Estimates, from a fitted model

Columns: ML-estimated heat of formation [eV/atom]; ML-estimated heat conductivity [W/m·K]; ML-estimated bulk modulus K [GPa]; ML-estimated highest zone-centre phonon frequency [cm^-1]
AlRu2N: -0.51, 40.2, 249, 510
Sr3H8MoO7Br4: -1.77, 1.18, 34.6, 2638
Na3TcH6Br3O5: -1.32, 1.14, 22.5, 2545
CuPO5H3: -1.55, 2.91, 42.8, 3474
Br2O3: -0.04, 2.10, 16.6, 773
SrPdIn4: -0.53, 33.1, 58, 172
GdMo0.957W0.05O0.015: -0.02, 10.7, 85, 233
YbNb3: -0.01, 16.8, 124, 219
AgCFN: -0.36, 0.82, 18.2, 1921
InCo2P: -0.34, 5.2, 154, 400
Gd3Ni4: -0.38, 10.4, 84, 218
SiAs2WO10: -1.93, 3.23, 42.7, 1133
I2Mn3: -0.37, 1.87, 26.9, 256
RbSe3 (P21/m, #11): -0.57, 0.81, 14.6, 256
PrIrO3: -2.31, 4.99, 191, 632
K2RbO2: -1.25, 1.65, 30.8, 461